According to ML-DFT (r2SCAN), PtS4Ti [I41md, tetragonal] has a vibrational free energy (200 K) of 29.8 meV/atom.

At the ML-DFT (r2SCAN) level, LaNi6P16Re4 [Immm, orthorhombic] (remark: probably metallic, and in good metals electrons carry most of the heat) shows a minimum lattice thermal conductivity of 1.27 W/(m K).

At the ML-DFT (r2SCAN) level, AsMn14NbRu8Sm7 [I-4m2, tetragonal] shows a highest plasma frequency of 1.73 eV.

According to ML-r2SCAN+rVV10, Nb2O7Si [C2, monoclinic] has a net magnetic moment of 0.000 μB per atom.

According to ML-hybrid DFT (HSE06), ZnFe3O(VO4)3 [P21/m] has a birefringence of 0.122.

At the ML-DFT (r2SCAN) level, BaN2Th [R-3m, rhombohedral] shows an electron density of states mass of 0.70 m_e.

At the ML-r2SCAN+rVV10 level, germanium-arsenic-selenium glass (21 at.% Ge, 54 at.% As and 25 at.% Se) (remark: a learned potential made the glass) shows a mean coordination of 3.0.

At the ML-DFT (r2SCAN) level, In2S2Se2Zn [C2, monoclinic] shows a largest harvesting figure of 0.83 GPa.